Machine-learning estimates, not calculations

ML-r2SCAN+rVV10 gives magnesium germanium arsenide (001) (I-42d) covered by Zr5Te6(10-11) (P-3m1) (remark: this method failed a lab check: work of separation) a work of interfacial separation of 1.04 J/m².
ML-r2SCAN+rVV10 predicts that P-4m2 AlInP2(112) [zincblende (110)] on I4/m Ba2CaWO6(112) has a work of interfacial separation of 1.3 J/m².
ML-r2SCAN+rVV10 predicts that V(110) on OsB2(110) (ruthenium diboride structure) (remark: this method has passed no lab check, and failed one on pairs that react) has a work of separation (WoS) of 5.41 J/m².
ML-r2SCAN+rVV10 predicts that zirconium disilicide (001) (Cmcm) covered by Ti2AlN(0001) (P63/mmc) has a work of interfacial separation of 3.82 J/m².
ML-r2SCAN+rVV10 predicts that BaPdS2(110) (Cmcm) covered by NdGa2(10-11) (P6/mmm) (remark: this method failed a lab check: work of separation) has a work of interfacial separation of 1.45 J/m².
ML-r2SCAN+rVV10 predicts that yttrium scandate (100) (Pnma) covered by Zr5Ge3(10-10) (P63/mcm) (remark: this method failed a lab check: work of separation) has a work of interfacial separation of 2.33 J/m².
ML-r2SCAN+rVV10 gives Cmcm YGe(010) on Fm-3m CoSi2(111) a work of interfacial separation of 2.37 J/m².
ML-r2SCAN+rVV10 gives SrAu2O4(110) (I41/a) covered by SrSn(010) (Cmcm) (remark: this method failed a lab check: work of separation) a work of interfacial separation of 3.7 J/m².
ML-r2SCAN+rVV10 predicts that Pm-3m SrMg(100) on Ibam SiS2(010) (remark: this method failed a lab check: work of separation) has a work of interfacial separation of 0.49 J/m².
ML-r2SCAN+rVV10 gives bismuth triiodide (01-12) (R-3) covered by dicesium trisulfide (010) (Cmc21) a work of interfacial separation of 0.46 J/m².
ML-r2SCAN+rVV10 predicts that Cmc21 Si2N2O(110) on P4/mbm KAlF4(001) has a work of interfacial separation of 1.12 J/m².
ML-r2SCAN+rVV10 predicts that PtGeSe(010) (Pca21) covered by SrAgP(10-10) (P63/mmc) has a work of interfacial separation of 0.9 J/m².
ML-r2SCAN+rVV10 predicts that Ca(001) on SrHfO3(001) (orthorhombic perovskite structure) (remark: this method failed a lab check: a work of adhesion's change between two substrates) has a work of separation (WoS) of 1.16 J/m².
ML-r2SCAN+rVV10 predicts that molybdenum(110) deposited on TaN-terminated tungsten carbide-structured tantalum nitride (10−11) (remark: this method has passed no lab check, and failed one on pairs that react) has a work of separation (WoS) of 4.37 J/m².
ML-r2SCAN+rVV10 predicts that Pnma SrZrO3(101) on Pca21 PtGeSe(010) has a work of interfacial separation of 0.69 J/m².
ML-r2SCAN+rVV10 gives tantalum nitride (10-10) (P-6m2) covered by Nb3Pt(100) (Pm-3n) a work of interfacial separation of 3.19 J/m².
ML-r2SCAN+rVV10 predicts that P213 PtAl(110) on Fm-3m LaS(100) has a work of interfacial separation of 2.03 J/m².
ML-r2SCAN+rVV10 gives praseodymium dihydride (110) (Fm-3m) covered by hafnium(10-11) (P63/mmc) a work of interfacial separation of 2.01 J/m².
ML-r2SCAN+rVV10 predicts that TmMg(110) (Pm-3m) covered by zirconium dihydride (101) (I4/mmm) has a work of interfacial separation of 2.11 J/m².
ML-r2SCAN+rVV10 predicts that lanthanum oxyfluoride (101) (P4/nmm) covered by sodium(100) (Im-3m) (remark: this method failed a lab check: work of separation) has a work of interfacial separation of 0.39 J/m².
ML-r2SCAN+rVV10 gives tungsten carbide (11-20) (P-6m2) covered by gold(100) (Fm-3m) a work of interfacial separation of 3.28 J/m².
ML-r2SCAN+rVV10 gives ruthenium disulfide (100) (Pa-3) covered by PdCu3(100) (Pm-3m) (remark: this method failed a lab check: work of separation) a work of interfacial separation of 2.04 J/m².
ML-r2SCAN+rVV10 predicts that potassium trisulfide (110) (Cmc21) covered by zirconia(111) (Fm-3m) has a work of interfacial separation of 0.46 J/m².
ML-r2SCAN+rVV10 predicts that AuSn(10-11) (P63/mmc) covered by Ir4Si5(10-1) (P21/m) has a work of interfacial separation of 2.03 J/m².
ML-r2SCAN+rVV10 predicts that dititanium nitride (210) (P42/mnm) covered by titanium disilicide (111) (Fddd) has a work of interfacial separation of 3.41 J/m².
ML-r2SCAN+rVV10 predicts that barium peroxide (001) (I4/mmm) covered by LiGa(100) (Fd-3m) (remark: this method failed a lab check: work of separation) has a work of interfacial separation of 1.49 J/m².
ML-r2SCAN+rVV10 gives Fm-3m Al(111) on P6222 NbGe2(0001) a work of interfacial separation of 2.87 J/m².
ML-r2SCAN+rVV10 gives chromium(110) deposited on molybdenum disilicide (001) (remark: this method has passed no lab check, and failed one on pairs that react) a work of separation (WoS) of 4.03 J/m².
ML-r2SCAN+rVV10 gives zinc gallium telluride (001) (I-4) covered by MgAu(100) (Pm-3m) (remark: this method failed a lab check: work of separation) a work of interfacial separation of 1.5 J/m².
ML-r2SCAN+rVV10 gives HfW2(111) (Fd-3m) covered by palladium diantimonide (111) (Pa-3) a work of interfacial separation of 4.23 J/m².
ML-r2SCAN+rVV10 gives P6/mmm ZrB2(10-11) on Fd-3m PrPt2(110) a work of interfacial separation of 3.43 J/m².
ML-r2SCAN+rVV10 gives zirconia(111) (Fm-3m) covered by scandium diboride (10-11) (P6/mmm) (remark: this method failed a lab check: work of separation) a work of interfacial separation of 1.61 J/m².